| Crystal | Space group | Case | Functional | Remark | Result |
|---|---|---|---|---|---|
| KNaCe$_4$N$_6$ | Immm | Ce and N on each other's sites, charge: 0 | ML-DFT-r2SCAN | - | antisite pair formation energy (nearby sites) 6.9 eV |
| SeO$_3$ | R$\bar{3}$c | - | ML-DFT-r2SCAN | - | α$_V$/3 at 300 K 11 ×10⁻⁶ K⁻¹ |
| C9H10N2SeS | P1 | - | ML-r2SCAN+rVV10 | - | valence-band hole effective mass 6 m_e |
| LiScNpS$_4$(110) slab | Imma | - | ML-DFT-r2SCAN | - | r²SCAN adsorption energy of O 0.8 eV |
| As(01$\bar{1}$2)/ML GaTe | - | - | ML-r2SCAN+rVV10 with HSE06 band edges | this method failed a lab check | Schottky barrier to the conduction band 0.8 eV |
| Fr$_2$SeF$_6$ | P$\bar{3}$m1 | - | ML-DFT-r2SCAN | - | electron effective mass m* 2.3 m_e |
| HoHg(110) deposited on PbS(110), fit 2 | - | - | ML-r2SCAN+rVV10 | this method failed a lab check | W$_{sep}$ 1.7 J/m^2 |
| CsF(100) contacted by Sb(0001) | - | - | ML-r2SCAN+rVV10 with HSE06 band edges | this method failed a lab check | Schottky barrier to the conduction band 4.4 eV |
| Li$_4$(O$_2$)$_3$ | Cc | - | ML-DFT-r2SCAN | - | predicted band gap 0.6 eV |
| Ir2Si on Ga2AsP(001) | - | - | ML-DFT-r2SCAN | - | interface energy 0.9 J/m^2 |
| CePt2Be2N | I4/mmm | (112) surface | ML-RPBE | - | energy of carbon adsorption with the revised Perdew–Burke–Ernzerhof (RPBE) functional 2.5 eV |
| largely disordered MgZn/amorphous HfO$_2$ interface, with 4.5 O/nm² at the interface | - | - | ML-DFT-r2SCAN | a learned potential made the glass | unrelaxed W$_{sep}$ 3.6 J/m^2 |
| AgMg$_2$InTe$_4$ | I$\bar{4}$ | - | ML-r2SCAN+rVV10 | - | E$_{form}$ -0.7 eV atom⁻¹ |
| Mg(0001) deposited on AuSn(0001) | - | - | ML-r2SCAN+rVV10 | this method failed a lab check | W$_{sep}$ 1.9 J/m^2 |
| Ca$_2$AuAs(110) slab | Fm$\bar{3}$m | - | ML-DFT-r2SCAN | - | ionization potential 3.3 eV |
| Li$_2$MnUSe$_4$ | P2/m | Se monovacancy | ML-DFT-HSE06 | further charges may be stable | acceptor level (0/1−) above E$_v$ 1.5 eV |
| RuAl(110) on Pb-ended PbTiO3(100) (tetragonal perovskite structure) | - | - | ML-r2SCAN+rVV10 with HSE06 band edges | - | Schottky barrier to the conduction band 1.1 eV |
| ZrSn/amorphous Al$_2$O$_3$ interface | - | - | ML-DFT-r2SCAN | a learned potential made the glass | unrelaxed W$_{sep}$ 1.1 J/m^2 |
| Lu$_2$SiO$_5$(11$\bar{1}$) contacted by LaS(100) | - | - | ML-r2SCAN+rVV10 with HSE06 band edges | this method failed a lab check | Schottky barrier to the conduction band 1.1 eV |
| La3Mg2RuO9 | P2/c | - | ML-DFT-HSE06 | - | predicted band gap 2.7 eV |
| Sc$_2$HfNbOs$_4$(01$\bar{1}$2) slab | R$\bar{3}$m | - | ML-DFT-r2SCAN | - | surface energy σ 3.0 J/m^2 |
| melt-quenched amorphous SiAlO$_x$N$_y$ (Si:Al = 77:23, O:N = 15:85) | - | - | ML-DFT-r2SCAN | a learned potential made the glass | static dielectric constant 9 |
| CaC$_2$O$_4$ | Pmna | interstitial H | ML-DD-RSH-CAM | further charges may be stable | acceptor level (0/1−) above E$_v$ 6.5 eV |
| Sb3Nb on amorphous Al2O3 | - | - | ML-DFT-r2SCAN | a learned potential made the glass | unrelaxed W$_{sep}$ 0.2 J/m^2 |
| LiZn$_3$H$_6$C$_6$N$_4$O$_4$ | C2/c | - | ML-r2SCAN+rVV10 | - | static dielectric constant 4.7 |
| amorphous Be$_2$Ga$_2$O$_5$/ML MoS$_2$ | - | - | ML-r2SCAN with hybrid band edges | a learned potential made the glass; this method failed a lab check | conduction-edge offset (Be$_2$Ga$_2$O$_5$ relative to MoS$_2$) 1.5 eV |
| Nb$_2$In$_2$Sn$_2$Mo$_8$RuAu$_2$ | Fmmm | - | ML-DFT-r2SCAN | - | bulk modulus B 186 GPa |
| BaSn$_x$Ge$_{1-x}$O$_3$ (x = 0.5)/SrZr$_x$Sn$_{1-x}$O$_3$ (x = 0.25) heterojunction, (001) orientation, at the in-plane lattice constant of PrScO$_3$ | - | - | an ML model of a dielectric-dependent hybrid+SOC | this method failed a lab check | conduction band discontinuity ΔE$_c$ (positive if higher in SrZr$_{0.25}$Sn$_{0.75}$O$_3$) 3.0 eV |
| ZnTe(110) contacted by CaPb$_3$ | - | - | ML-DFT-r2SCAN | - | interface energy -0.4 J/m^2 |
| C$_{22}$H$_{36}$Cl$_4$O$_8$ | P$\bar{1}$ | - | ML-r2SCAN+rVV10 | - | electron effective mass m* 9 m_e |
| ZnMn2F6 | P42/mnm | - | ML-r2SCAN+U and HSE06 | - | high-frequency dielectric constant ε$_∞$ 2.3 |
| C$_4$H$_2$O$_3$Cl$_2$ | P$\bar{1}$ | - | ML-r2SCAN+rVV10 | - | modulus of rigidity (G) 7 GPa |